Surrogate-model predictions

Crystal & Theory & Remark & Work of separation [J/m²] \\
\hline
NbN (001) (rock salt structure)/V (110) interface & ML-estimated r2SCAN+rVV10 & this method has passed no lab check, and failed one on pairs that react & 3.7 \\
AlN (10$\bar{1}$0)/CaSb$_{2}$O$_{6}$ (11$\bar{2}$0) junction & ML-estimated r2SCAN+rVV10 & - & 3.06 \\